ML estimates for possibly hypothetical materials

Compound & Symmetry & Theory & Result \\
\hline
PaNi3 & Pm-3m & an ML model of the bands' velocities (r2SCAN, with PBEsol's spin-orbit correction) & plasma energy in r2SCAN 4.01 eV \\
Co2 Cr1 Zr2 & #127 & ML-r2SCAN, from the Fermi surface & mean plasma frequency 2.48 eV \\
Ca1 Ga1 In2 & #129 & ML-r2SCAN & plasma frequency 5.14 eV \\
Ti6NbIn3 & P21/m & ML-r2SCAN & plasma frequency 1.42 eV \\
Au4 Sr1 Y1 Zn2 & #217 & ML-r2SCAN & plasma frequency 4.88 eV \\
Ag1 F8 Zr2 & #12 & ML-r2SCAN & plasma frequency 1.28 eV \\
Ag1 P3 Sn2 & #9 & ML-r2SCAN+rVV10 & plasma frequency 0.70 eV \\
In5 Pr1 Rh1 & #123 & ML-r2SCAN & plasma frequency 4.86 eV \\